β-Al0.75In0.5Ga0.75O3/β-Al0.5Ga1.5O3 on β-In0.5Ga1.5O3(−201) | an ML model of a dielectric-dependent hybrid with spin–orbit coupling (remark: this method failed a lab check) | conduction band step from β-Al0.75In0.5Ga0.75O3 to β-Al0.5Ga1.5O3 -0.08 eV